Surrogate-model predictions for possibly hypothetical materials:

[ML-r2SCAN with hybrid band edges] amorphous HoNO4 on monolayer WS2 (remark: a learned potential made the glass; this method failed a lab check; 4f levels left out): electron injection barrier = 1.34 eV